| Crystal | Functional | Unrelaxed separation energy per unit area [J/m²] |
|---|---|---|
| monolayer PbI2 on NbSe2 | ML-r2SCAN+rVV10 | 0.20 |
| 1L-arsenene supported on vanadium ditelluride | ML-r2SCAN+rVV10 | 0.26 |
| 1L-ZrSe2 supported on thallium(10-10) | ML-r2SCAN+rVV10 | 0.54 |
| 1L-SnS supported on antimony(0001) | ML-r2SCAN+rVV10 | 0.35 |